Machine-learning estimates, not calculations

[surrogate r²SCAN+rVV10] TaO2(110) (P4_2/mnm)/W2C(111) (Pbcn): interface separation energy = 2.39 J/m^2
[surrogate r²SCAN+rVV10] CuAlTe2(110) (I-42d)/InGaAs2(112) (P-4m2) [zincblende (110)]: interface separation energy = 1.23 J/m^2
[surrogate r²SCAN+rVV10] PdAs2(110) (Pa-3)/NiSi(001) (Pnma): interface separation energy = 2.21 J/m^2
[surrogate r²SCAN+rVV10] TiSb2(110) (I4/mcm)/YSe(100) (Fm-3m): interface separation energy = 1.29 J/m^2
[surrogate r²SCAN+rVV10] Li(110) on OsB2(110) (ruthenium diboride structure) (remark: this method has passed no lab check, and failed one on pairs that react): work of interfacial separation per unit area = 2.7 J/m^2
[surrogate r²SCAN+rVV10] AlTi4N3(0001) (P6_3/mmc)/Cd2GeAs4(001) (Pnma) (remark: this method failed a lab check: work of separation): interface separation energy = 2.84 J/m^2
[surrogate r²SCAN+rVV10] CuAu3(110) (Pm-3m)/Ti3Al(0001) (P6_3/mmc): interface separation energy = 3.66 J/m^2
[surrogate r²SCAN+rVV10] Ta(110) (Im-3m)/Ti5Te4(110) (I4/m): interface separation energy = 2.23 J/m^2
[surrogate r²SCAN+rVV10] Nb(110) on top of SnO2(110) (remark: this method failed a lab check: a work of adhesion's change between two substrates): work of interfacial separation per unit area = 3.01 J/m^2
[surrogate r²SCAN+rVV10] I-42d CuPN2(110) on P63mc MgTe(10-10): interface separation energy = 0.78 J/m^2
[surrogate r²SCAN+rVV10] BaZnO2(01-12) (P3_121)/Ba3MgNb2O9(10-12) (P-3m1): interface separation energy = 2.05 J/m^2
[surrogate r²SCAN+rVV10] MgCl2(0001) (P-3m1)/LiO(10-10) (P6_3/mmc): interface separation energy = 0.15 J/m^2